| formula | symmetry | system | theory | remark | result |
|---|---|---|---|---|---|
| TaFe3Co8Ga4 | P4/mmm | - | ML-r²SCAN | - | maximum local moment m_max 3.14 Bohr magnetons |
| InCd2AgSe4 | I-42m, #121 | strontium at the silver position, at the defect's most favorable μ limit | ML-r2SCAN+rVV10 with HSE06 band edges | further charges may be stable | charge-state +1 formation energy (E_F at the VB maximum) 0.41 eV |
| C6H15Cl3P3Pt | P21/m | - | ML-r²SCAN | - | r²SCAN bandgap excluding SOC 2.41 eV |
| Be3Cu9Si8Bi4Br4O32 | P1, #1 | - | ML-r2SCAN+rVV10 | - | m_e* (DOS) 10.0 m₀ |
| WMo3Te2S6 | P-6m2 | - | ML-r2SCAN+rVV10 | - | centroid of the phonon DOS 252 cm^-1 |
| AlBi2Se2BrCl4 | C2/c, #15 | - | ML-r2SCAN shifted to the HSE06 gap + spin-orbit coupling | - | threshold energy for direct absorption of 10 per micrometer 2.23 eV |
| Er4AsP2N | Cmcm, #63 | - | ML-r2SCAN+rVV10 | - | elastic stiffness constant C66 50.8 GPa |
| Cd2SiAg4GeTe8 | P1 | - | ML-r²SCAN | - | maximum thickness-shear electromechanical coupling coefficient k² 0.6 % |
| Pd3RuCa | R3, #146 | - | ML-r²SCAN | - | unscreened plasma energy (minimum over polarisation directions) 2.54 eV |
| AgP4Al3 | C2/m, #12 | - | ML-r²SCAN | - | reflectance at 550 nm 34.1 % |
| TiAl(110)/LaCuOSe(100) interface | - | - | ML-r2SCAN+rVV10 | - | interface dipole Δ 1.05 eV |
| BiSn2TiB4O12 | P2/c, #13 | at a temperature of 300 K | ML-r2SCAN+U | - | phonon frequency below which 90% of the heat is carried 240 cm^-1 |
| HgReMg3K2F14 | C2/m, #12 | at a temperature of 300 K | ML-r2SCAN+U | - | lattice contribution to the thermal diffusivity 0.46 mm²/s |
| RbMnSe2O8 | C2/m, #12 | - | ML-r2SCAN shifted to the HSE06 gap | - | direct optical absorption coefficient α at λ = 589 nm 0.0 per μm |
| Ga2Cs3Br9 | P-3m1, #164 | - | ML-HSE06 | - | optical index n 1.84 |
| ZnSeO3 | P21/c | (001) surface | ML-r²SCAN | - | directionally averaged tensile surface stress -0.05 N/m |
| La3CaC | P1, #1 | - | ML-r²SCAN | - | bulk resistivity × electron mean free path 48.6 ×10⁻¹⁶ Ω m² |
| PaCa2N3 | Fddd, #70 | - | ML-r2SCAN+rVV10 | - | cohesive energy 6.06 eV atom⁻¹ |
| zinc hydroxyphosphate | P-1, #2 | - | ML-r²SCAN | - | widest phononic band gap 2555 cm^-1 |
| Mg2SiTe2S2 | P1 | - | ML-r2SCAN and r2SCAN+rVV10 | - | lattice contribution to the static dielectric constant 2.60 |
| MoWTe2Se2 | P-6m2, #187 | hydrogen in an interstitial position | ML-r2SCAN+rVV10 with HSE06 band edges | further charges may be stable | donor ionization energy (+/0) 0.03 eV |
| MnSrAsF | P4/nmm, #129 | - | ML-r²SCAN | - | m_e* (DOS) 5.3 m₀ |
| AlBeF5 | P-4m2, #115 | - | ML-r2SCAN and PBEsol+U | - | highest LO frequency of the IR-active modes 985 cm^-1 |
| AlB2-type YSi2(10-10)/Ca2GeO4(100) interface, coincidence cell 2 | - | - | ML-r2SCAN+rVV10 | - | interface dipole Δ 2.93 eV |